Estimated by a model fitted to DFT

When the Pnma Ru2Si(001)/P6_3/mmc yttrium fluorosulfide (0001) interface is calculated with estimated r2SCAN+rVV10 (remark: this method failed a lab check: work of separation), the W_sep is 0.65 J m⁻².

When Pm-3m NdB6(111) on P-3m1 NiTe2(0001) is calculated with estimated r2SCAN+rVV10, the W_sep is 0.73 J m⁻².

We ran estimated r2SCAN+rVV10 on the Fm-3m rubidium hexachloroplatinate (100)/P2_13 RuGe(100) interface and found that its W_sep is 0.46 J m⁻².

When Fm-3m Ba2MgWO6(100) on Pnma CsPbBr3(010) is calculated with estimated r2SCAN+rVV10, the W_sep is 0.95 J m⁻².